Estimates, from a fitted model

For each compound: ML-estimated Debye characteristic temperature [K]; ML-estimated highest Raman-active frequency [cm⁻¹]; ML-estimated enthalpy of formation ΔH_f [eV/atom]; ML-estimated thermal conductivity k [W/(m K)]; ML-estimated compression modulus [GPa]
KSiAs (#129): 290 470 -0.42 3.39 36
Ru3Mo5 (#65): 405 279 0.04 23.8 280
Tl2S3: 142 386 -0.24 0.74 24
Bi2PdEu (#63): 151 144 -0.73 11.2 57
LiCrSe2: 286 311 -1.02 1.75 52
Si3CaRh: 374 402 -0.62 21.3 100
Zr2Ni0.32Fe0.68: 245 213 -0.24 8.0 100
Tl2.7Ni0.3SbSe4: 128 225 -0.31 0.347 25
RhCa2Ge3: 310 278 -0.68 14.3 65
Nb8Sn2N5: 403 590 -0.90 14.0 230
Rb(NiCs)2: 88.1 259 0.12 3.56 9
Na0.6Li0.4Cl: 338 244 -2.13 2.72 28
Ni2Zn: 392 286 -0.19 49.8 160
S0.85Se0.15: 172 469 -0.02 1.64 10
Bi7CeBa4: 142 138 -0.93 3.15 39
BrTaO4: 250 884 -1.58 2.38 46